According to ML-r2SCAN, K<sub>3</sub>Sc<sub>3</sub>SnS<sub>8</sub> [R-3m] has a cohesive energy including spin-orbit coupling of 4.46 eV/atom.
According to ML-r2SCAN, Ti<sub>3</sub>RhN [Cmcm] has a cohesive energy including spin-orbit coupling of 6.03 eV/atom.